Q: What does ML-r2SCAN+rVV10 give for the (1 0 0) ZnTe<sub>2</sub> surface in No. 205?
A: The E<sub>vac</sub> − E<sub>VBM</sub> is 4.8 eV.